Surrogate-model predictions

formula & space group & case & method & result \\
\hline
HfZrO4 & Pc & silver atom occupying a zirconium site paired with a germanium atom occupying a hafnium site, an ordered alloy & surrogate HSE06 & binding energy (attraction positive) for Ag_Zr(-2) + Ge_Hf(0) → Ag_Zr–Ge_Hf(-2) 0.46 eV \\
α-Al2O3 & - & substitutional Hf on the Al sublattice next to a Li_i interstitial & ML-predicted HSE06 & fixed-charge binding energy for Hf_Al(+1) + Li_i(+1) → Hf_Al–Li_i(+2) -0.34 eV \\
C & Fd-3m & extra Ni atom between lattice sites immediately neighbouring Pt substituting for C & ML-HSE06 & binding energy of the complex formed via Pt_C(+1) + Ni_i(+1) → Pt_C–Ni_i(+2) 0.76 eV \\
ferroelectric orthorhombic HfO2 & - & nearest-neighbor pair of N substituting for O and Lu on the Hf site & ML-predicted HSE06 & energy released by the reaction Lu_Hf(-1) + N_O(0) → Lu_Hf–N_O(-1) -0.11 eV \\